formula	symmetry	functional	result
Y2Ru2Sn	C2/c	ML-r2SCAN meta-GGA	elastic anisotropy (universal index) 0.43
Ce2Fe2O7	I-4, tetragonal	ML-r2SCAN+U	in-plane (ab) hole effective mass 4.5 mₑ
Te2V6P3S6	P-62m	ML-r2SCAN meta-GGA	cell volume per atom 19.2 Å^3/atom
Fe6GePd2	P-1, triclinic	ML-r2SCAN meta-GGA	small-sphere absorption in water over the 700–1350 nm range 4.75 μm²/μm³
As2NaO7Y	C2, monoclinic	ML-r2SCAN shifted to the HSE06 gap	predicted onset–gap separation (E_onset − E_gap) 0.296 eV
antimony trisulfide(100) slab	Pnma, orthorhombic	ML-r2SCAN+rVV10	isotropic part of the surface stress tensor (positive for tension) 0.20 N/m
La3RhSc3Si2	P-62m, hexagonal	ML-r2SCAN meta-GGA	elastic stiffness constant C13 50 GPa
Er3In3PdPt2	P-62m, hexagonal	ML-r2SCAN meta-GGA	width of the photon-energy range with hyperbolic dispersion 0.000 eV